Machine-learning estimates, not calculations

With ML-r2SCAN+rVV10, we obtain for rhombohedral NiCl2(0001) covered by rhombohedral Ca2Pt3O8(0001) an ideal work of separation (W_sep) of 0.53 J/m^2. With ML-r2SCAN+rVV10, we obtain for 2H-AgAlO2(10-10) covered by tetragonal SrNb4O6(001) (remark: this method failed a lab check: work of separation) an ideal work of separation (W_sep) of 1.14 J/m^2.